Predictions of a model fitted to DFT for possibly hypothetical materials.

ML-r2SCAN run on Dy2Hf2O7 in C2/m finished: ion-clamped dielectric constant = 3.44
ML-r2SCAN run on Sc3AsS3 in C2 finished: clamped-ion permittivity ε∞ computed with the r2SCAN functional = 9.8